{"formula": "ZnZrO3 (zinc zirconate)", "sg": "No. 161", "xc": "ML-HSE06", "predicted band gap [eV]": 5.48}
{"formula": "GeV4Te4", "sg": "No. 72", "xc": "ML-r²SCAN+rVV10", "predicted band gap [eV]": 0.00}
{"formula": "Ce5Zn4Ga", "sg": "P4/mmm", "case": "(105) surface", "xc": "ML-r2SCAN", "work function Φ [eV]": 3.17}
{"formula": "CoRhGa2", "sg": "Pmn21", "case": "(010) surface", "xc": "an ML model of the study of adsorption in HSE06 (starting from r²SCAN's structures)", "DFT-HSE06 adsorption energy of atomic nitrogen [eV]": 0.71}